Estimates for ideal, clean interfaces

TiSi2(111) (Fddd)/Sn2S3(001) interface by estimated r2SCAN+rVV10 (remark: this method failed a lab check: work of separation) -> ideal work of separation (W_sep) 0.6 J m⁻²
ScSb(100)/Ag2ZnSnS4(110) interface by estimated r2SCAN+rVV10 (remark: this method failed a lab check: work of separation) -> ideal work of separation (W_sep) 0.73 J m⁻²
AlAs(110)/HgCdTe2(100) [zincblende (110)] interface by estimated r2SCAN+rVV10 -> ideal work of separation (W_sep) 0.58 J m⁻²
Pm-3m YbHg(110) on Pm-3m CuAu3(100) by estimated r2SCAN+rVV10 -> ideal work of separation (W_sep) 2.65 J m⁻²
interface between V(110) and LaScO3(100) (orthorhombic perovskite type) by estimated r2SCAN+rVV10 (remark: this method failed a lab check: a work of adhesion's change between two substrates) -> separation work 2.49 J m⁻²
ZnO(10-10)/Cu2HgSiS4(110) interface by estimated r2SCAN+rVV10 -> ideal work of separation (W_sep) 0.72 J m⁻²
MnIr(112)/Hf5Ge3(10-10) interface by estimated r2SCAN+rVV10 -> ideal work of separation (W_sep) 4.45 J m⁻²
PtIn2(110)/Ga4GeO8(001) interface by estimated r2SCAN+rVV10 (remark: this method failed a lab check: work of separation) -> ideal work of separation (W_sep) 1.26 J m⁻²
SnTe(100)/GdInO3(10-10) interface by estimated r2SCAN+rVV10 -> ideal work of separation (W_sep) 0.91 J m⁻²
Co2MnSn(111)/ErMg(110) interface by estimated r2SCAN+rVV10 -> ideal work of separation (W_sep) 3.64 J m⁻²
PtSn2(110)/InSb(110) interface by estimated r2SCAN+rVV10 (remark: this method failed a lab check: work of separation) -> ideal work of separation (W_sep) 1.02 J m⁻²
LiB3O5(100)/ZnAl2S4(110) interface by estimated r2SCAN+rVV10 -> ideal work of separation (W_sep) 1.18 J m⁻²
δ-NbN(100)/SrTl(111) interface by estimated r2SCAN+rVV10 -> ideal work of separation (W_sep) 1.21 J m⁻²
YPt2(111)/V3Si(100) interface by estimated r2SCAN+rVV10 -> ideal work of separation (W_sep) 4.04 J m⁻²
Ti5Si4(001)/Mg2NF(001) interface by estimated r2SCAN+rVV10 (remark: this method failed a lab check: work of separation) -> ideal work of separation (W_sep) 1.63 J m⁻²
Ti5Te4(100)/WSe2(0001) interface by estimated r2SCAN+rVV10 (remark: this method failed a lab check: work of separation) -> ideal work of separation (W_sep) 0.18 J m⁻²